Q: What does ML-r2SCAN meta-GGA give for AlSiSbO6 (P42nm)?
A: The ε_∞ is 3.6.

Q: What does ML-r²SCAN with HSE06's shift give for amorphous Ge46In4Te50 (remark: a learned potential made the glass; this method failed a lab check)?
A: The predicted E_Tauc is 0.4 eV.

Q: What does ML-G0W0 with spin-orbit coupling give for Y2MgTe4 (Imma)?
A: The predicted band-gap energy is 1.6 eV.

Task: estimate the ML-r²SCAN+rVV10 with HSE06 band edges result for trigonal MgI2(0001) on orthorhombic PtGeSe(010).
Answer: valence band offset E_v(MgI2) − E_v(PtGeSe) -1.2 eV